crystal & functional & remark & predicted Tauc gap energy ET [eV] \\
\hline
amorphous W73Ti27 oxide & ML-r2SCAN with HSE06's shift & a learned potential made the glass; this method failed a lab check & 4.01 \\